Within ML-DFT-HSE06, Lu2RuO5 [Pnma] is found to have a predicted band gap of 1.89 eV. Within ML-DFT-HSE06, triclinic Al1 O5 Sn1 Y1 [P1] is found to have a predicted band gap of 4.82 eV. triclinic F2 Ga2 Hg2 Mg1 O8 [P1] was studied in ML-DFT-HSE06, where its predicted band gap equals 2.55 eV. monoclinic Cu16 In7 O32 Zr1 [C2] was studied in ML-DFT-HSE06, where its predicted band gap equals 1.19 eV.